Formula & Symmetry & System & Theory & Formation energy [eV] \\
\hline
Zr$_3$FeAl$_5$ intermetallic & P$\bar{3}$m1 & neutral Al vacancy, Al-rich conditions & ML-r²SCAN & 2.42 \\